Within ML-r2SCAN+rVV10, the (100) surface of BaSrVS4 (P21/m) is found to have an ionization potential (IP) of 3.86 eV.